{"formula": "Ge0.84375Si0.15625/Ge heterojunction grown on Si0.75Ge0.25(001)", "xc": "ML-HSE06 with spin–orbit coupling", "remark": "this method failed a lab check", "electron barrier from the first layer into the second [eV]": 0.07}
{"formula": "Zn0.8125Cd0.0625Mg0.125Te/InAs0.8125Sb0.1875 on GaAs0.8125P0.1875(001)", "xc": "ML-HSE06 with spin–orbit coupling", "remark": "this method failed a lab check", "electron barrier from the first layer into the second [eV]": -1.03}
{"formula": "Ga0.5In0.5As/Al0.4375In0.5625As heterojunction grown on InP(001)", "xc": "ML-HSE06 with spin–orbit coupling", "remark": "this method failed a lab check", "electron barrier from the first layer into the second [eV]": 0.42}
{"formula": "AlP0.5As0.5/Al0.875In0.125P heterojunction grown on Cd0.375Mg0.625S(001)", "xc": "ML-HSE06 with spin–orbit coupling", "remark": "this method failed a lab check", "electron barrier from the first layer into the second [eV]": -0.08}